Crystal; Space group; Theory; Predicted VBM–CBM gap [eV]
K4Pd3Se2; P-3m1, trigonal; ML-HSE06 with spin-orbit coupling; 0.10
BaCo2GeO6; Cmcm, orthorhombic; ML-HSE06; 4.50
Li9Ca12Bi2H36F8; Fm-3m, cubic; ML-HSE06; 0.00
Cs2Sc2UTe6; C2/m, monoclinic; ML-HSE06; 1.78
Sc6CoSi7Ir21; Cmmm, orthorhombic; ML-HSE06; 0.00
Li3LaZr2Ta2O12; Pn-3, cubic; ML-HSE06; 4.94
Tl3PbPu2Te6; C2/m, monoclinic; ML-HSE06; 0.00
Y2Sn3Te6; R-3m; ML-GW (G0W0 from r²SCAN); 1.12